Every entry in this file is a machine-learned estimate of what the listed functional would return, not a calculated or measured result. Some random noise has been added.

The estimated HSE06 binding energy (positive if they attract) (between neutral defects) for a P–Ni defect pair (P_O–Ni_i) in cubic indium(III) oxide is 1.9 eV.
For the Mo–Mn complex (Moᵢ–Mnᵢ) in zircon-type ZrSiO₄, estimated HSE06 gives the binding energy (positive if they attract) (between neutral defects) as 0.9 eV.
Within estimated HSE06, the complex binding energy for neutral defects (energy released on pairing) for the Pd(i)–F(O) center in α-SnO (P4/nmm) comes to about 0.7 eV.
Using estimated HSE06, we find that the binding energy (positive if they attract) (between neutral defects) for a nearest-neighbor $\mathrm{Cu_{In}}$–$\mathrm{Vac_{O}}$ pair in cubic In$_{2}$O$_{3}$ is 2.85 eV.
Within estimated HSE06, the binding energy (positive if they attract) (between neutral defects) for the Ag–Co complex (Ag_B–Coᵢ) in boron nitride (BN) (#216) comes to 4.8 eV.
Density functional theory with estimated HSE06 puts the E_bind for neutral defects (energy released on pairing) for a pair made of a zirconium interstitial defect and a silver dopant on a lanthanum site in rhombohedral LaAlO3 at 8.8 eV.
